{"compound": "MnCrSe4", "space_group": "Cmmm", "method": "ML-r2SCAN", "remark": "without LO-TO splitting", "top optical phonon [cm⁻¹]": 285}
{"compound": "(100)-oriented Na2Ta5As8 surface", "space_group": "P2/c", "method": "ML-BEEF-vdW, on RPBE's structures", "adsorption energy of S by BEEF-vdW [eV]": -0.64}